Machine-learning estimates for materials that may not exist (not simulated directly):

ML-r2SCAN+rVV10 with HSE06 band edges gives KLaS2(10-14) on Lu2O3(110) a barrier height for holes going from the film to the substrate of 1.18 eV.
ML-r2SCAN+rVV10 with HSE06 band edges predicts that ScVO4(100) on RbLaS2(10-14) has a barrier height for holes going from the film to the substrate of -2.64 eV.